Learned estimates of DFT results for possibly hypothetical materials (not first-principles results)

We ran ML-r2SCAN+rVV10 on RaYGaS4 in P21/m and found that its estimated band gap volume deformation potential is 2.4 eV.
When MnSrP2O7 in Fmm2, no. 42 is calculated with ML-r2SCAN+U, the estimated band gap volume deformation potential is -0.3 eV.